amorphous Si27Sn3Se70 | ML-r2SCAN+rVV10 (remark: a learned potential made the glass) | Young's modulus E: 12 GPa
NH4(HF)7F (P21/c) | ML-r2SCAN+rVV10 | E_form: -1.5 eV/atom
(01-12)-oriented MgHf2N3 surface (P-3m1) | ML-r2SCAN meta-GGA | work function φ: 2.1 eV
(0001)-oriented Pd7Mg6 surface (R-3m) | ML-r2SCAN meta-GGA | γ_surf: 1.2 J/m²
a-Si0.59Al0.21Ca0.2O0.45N0.83 | ML-r2SCAN+rVV10 (remark: a learned potential made the glass) | volumetric mass density: 3.0 g/cm3
BaCaZr2O6 (Cmmm), neutral Zr vacancy, Zr-rich | ML-r2SCAN meta-GGA | ΔE_f: 15.5 eV
Ti6NiC4 (Cmcm) | ML-r2SCAN meta-GGA | elastic shear modulus: 140 GPa
GaP0.0625As0.9375/In0.0625Al0.4375Ga0.5As heterostructure grown on GaAs(001) | ML-HSE06 + SOC (remark: this method failed a lab check) | valence band offset (GaAs0.9375P0.0625 relative to In0.0625Al0.4375Ga0.5As): 0.2 eV
body-centered cubic Li (110)/orthorhombic Ag2BaSnS4 (001) interface | ML-r2SCAN+rVV10 (remark: this method failed a lab check) | ideal work of separation: 1.6 J/m²
MoAlGe (P21/m) | ML-r2SCAN meta-GGA | estimated bandgap energy: 0.0 eV
As (Fd-3m), Mo on As's site, in the growth that favours it most | ML-r2SCAN with HSE06 band edges (remark: further charges may be stable) | formation energy with the Fermi level at midgap: 3.4 eV
(111)-oriented Rh3Ge7 surface (C2) | ML-r2SCAN meta-GGA | work function φ: 4.5 eV
AlSiS3 homobilayer | ML-r2SCAN+rVV10 (remark: this method failed a lab check) | W_sep: 0.25 J/m²
Cd0.4375Zn0.5625Se/Al0.25Ga0.75As0.375P0.625 heterostructure grown on InP(110) | ML-HSE06 + SOC (remark: this method failed a lab check) | conduction band offset (Al0.25Ga0.75As0.375P0.625 relative to Zn0.5625Cd0.4375Se): 0.2 eV
RuZrO4 (I41md), Zr–Ru antisite pair, charge: 0 | ML-r2SCAN meta-GGA | defect formation energy E_form of a closely spaced antisite pair: 0.2 eV
β-Al0.75In0.5Ga0.75O3/β-Ga2O3 heterostructure grown on β-Al0.25In0.5Ga1.25O3(−201) | an ML model of a dielectric-dependent hybrid + SOC (remark: this method failed a lab check) | conduction band offset (β-Ga2O3 relative to β-Al0.75In0.5Ga0.75O3): -0.4 eV
(110)-oriented Be2Ge surface (Fm-3m), from the bulk band edges | ML-HSE06 hybrid DFT | ionization energy: 4.4 eV
K2BeGeO4 (Pca21) | an ML model of a calculation of effective masses (r2SCAN on HSE06's structure, without spin-orbit coupling) | average hole effective mass: 7 m0
C14H12IP3O6 (P-1) | ML-r2SCAN+rVV10 | E_form: -0.4 eV/atom
amorphous Ga40Al23Sn20W17 oxide | ML-r2SCAN with HSE06's shift (remark: a learned potential made the glass; this method failed a lab check) | estimated E_g (Tauc): 4.0 eV
Pb0.5Ba0.5TiO3/K0.5Ag0.5Ta0.25Nb0.75O3 heterostructure grown on PrScO3(001) | an ML model of a dielectric-dependent hybrid + SOC (remark: this method failed a lab check) | valence band offset (Ba0.5Pb0.5TiO3 relative to K0.5Ag0.5Ta0.25Nb0.75O3): 0.4 eV
PdBi2 deposited on β-Ga2O3 (100) | ML-r2SCAN with HSE06 band edges (remark: this method failed a lab check) | Φ_Bn: 0.4 eV
In0.3125Al0.3125Ga0.375N/Ga0.6875In0.3125N heterostructure grown on Al0.375Ga0.625N(10−10) | ML-HSE06 + SOC (remark: this method failed a lab check) | conduction band offset (In0.3125Ga0.6875N relative to In0.3125Al0.3125Ga0.375N): -0.3 eV
SrLuAgTe3 (Cmcm) | ML-r2SCAN+rVV10 | K_0: 42 GPa